Estimates, from a fitted model

Columns: ML-estimated band gap energy [eV]; ML-estimated enthalpy of formation [eV atom⁻¹]; ML-estimated volume per atom [Å³]
Nd2S0.7Se0.3O2, 3.78 -3.5 18.6
Ce1.8Pr0.2O3, 2.61 -3.8 16.2
Ga0.68In0.32As0.52P0.48, 1.66 -0.43 23
MgFeO2, 2.69 -2.3 9.9
Zn0.85S0.66Ga0.34P0.15, 2.27 -0.76 19.6
LiMg3Co2O6 (No. 15), 2.47 -2.3 9.1
Sr3FeNb2O9, 1.64 -3.0 12.8
K0.96Rb0.04Cl, 8.34 -2.3 32
ZnInGaTe0.41Se3O0.59, 2.07 -0.9 25
Zn0.97Be0.03S, 3.72 -1.1 19.6
Eu2.0017Ba6.0053Ge2.043Bi7.949Se24, 0.98 -1.1 30
NaPPdO4, 2.16 -2.0 13.2
Li0.29K0.71AsS2, 2.21 -0.73 25
Mg2ZnN2, 2.06 -0.64 12.3
Cs2BiHSe3, 1.69 -0.80 34
KS2 (No. 58), 2.42 -0.80 28
SrGa2Se4, 2.93 -1.2 27
CsSn0.7Pt0.3Cl3, 2.01 -1.6 32
Tl2Ga2SeO3, 2.46 -1.3 19.2
AgCl0.5Te0.5, 1.54 -0.37 24
Ba3Dy2Nb4S16, 1.64 -1.7 24
In32Ir5.6S21I0.4, 1.46 -0.57 23
LiCu3TiSe3.8S0.2, 1.86 -0.79 21
Si0.97Ge0.03O2 (No. 60), 8.30 -3.0 8.0